# Values estimated by a neural network (not simulated directly)

Calculations on YAs on 3C-SiC(001) with ML-DFT-r2SCAN yield a γ_int of 2.39 J/m^2.
Calculations on the AgZn/BeTe(001) metal-semiconductor junction with ML-DFT-r2SCAN yield a γ_int of 0.60 J/m^2.